These calculated values have been blurred a little, so none is exact.

We report the approximate r2SCAN transition level above valence band (0/-1) for hafnium-site lanthanum (La_Hf) in hafnon (HfSiO4) as 0.29 eV.
If approximate r2SCAN is used for substitutional B on the Al or Ga site at the Al0.25Ga0.75As/GaAs(001) heterointerface (impurity sheet density 1.56×10¹⁴ cm⁻²), the resulting shift of the band offsets (Al0.25Ga0.75As less GaAs) is about 0.0 eV.
What does approximate r2SCAN+rVV10 give for the unrelaxed work of separation of the Bi(0001)/ML WSi2N4 junction? about 0.01 J/m².
The table lists the approximate HSE06 + SOC electron barrier from the first layer into the second for the Cd0.5625Hg0.4375S/InP heterojunction, (110) orientation, at the in-plane lattice constant of MgS0.1875Se0.8125 (remark: this method failed a lab check: barrier for electrons) as 0.58 eV.
With exchange and correlation described by approximate r2SCAN, the solute-vacancy binding energy (positive if they attract) for Ta migration by the vacancy mechanism in Ni (Fm-3m, fcc, on Ni's site, paired with a vacancy of Ni) is 0.15 eV.
